FeZnO$_{2}$At [P2$_{1}$/m] by ML-r2SCAN+rVV10 -> distance to the next valence band of its spin 0.09 eV
Y$_{8}$MnSc$_{7}$O$_{24}$ [P$\bar{1}$] by ML-r2SCAN -> distance to the next valence band of its spin 0.82 eV
Li$_{2}$MoBr$_{6}$ [Immm] by ML-r2SCAN+U -> distance to the next valence band of its spin 0.03 eV
NiSi(AlO$_{3}$)$_{2}$ [P$\bar{1}$] by ML-r2SCAN+U -> distance to the next valence band of its spin 0.04 eV